ML estimates for materials that may not exist (not simulated directly):

- amorphous Ta54Al46 oxynitride with 28% N: ML-r2SCAN+rVV10 (remark: a learned potential made the glass) density 6.7 g/cm³
- V3Rh/SiGe(110) interface: ML-r2SCAN with HSE06 band edges (remark: this method failed a lab check) electron barrier 0.7 eV
- monoclinic barium strontium carbide (BaSr11C24) (#6): ML-r2SCANh estimated band gap 2.3 eV
- glassy Ga24Sr21Te55 (at.%): ML-r2SCAN+rVV10 (remark: a learned potential made the glass) formation energy -0.7 eV/atom